At the ML-DFT-HSE06 level, the (10-1) surface of rhodium scandium fluoride (RhScF6) (space group #2) (from the bulk band edges) shows an ionization potential of 8.92 eV.
According to ML-r2SCAN+U, the Ni3Se4O10Cl2 (110) surface (space group #12) (from the bulk band edges) has an ionization potential of 7.06 eV.
According to ML-DFT-r2SCAN, the C16H15 (1-11) surface (space group #2) (from the bulk band edges) has an ionization potential of 5.16 eV.
According to ML-DFT-HSE06, the (201) surface of Y2Be2SiO7 (space group P-421m) (from the bulk band edges) has an ionization potential of 7.69 eV.